* La28Sc16ZnAg8Rh7 (I4/mmm): ML-DFT (r2SCAN) imaginary dielectric function ε2 (interband only) at 3 eV 10.9
* La3Ni2RhSn3 (#189): ML-DFT (r2SCAN) imaginary dielectric function ε2 (interband only) at 3 eV 17.1
* AuMnPdPt (#121): ML-DFT (r2SCAN) imaginary dielectric function ε2 (interband only) at 3 eV 14.8
* Ag14GaMg (#186): ML-DFT (r2SCAN) imaginary dielectric function ε2 (interband only) at 3 eV 2.87